Neural-network predictions for known or invented materials (not simulated directly):

[ML-r²SCAN] Al₂B₂CrMo in Amm2: bulk modulus B0 = 200 GPa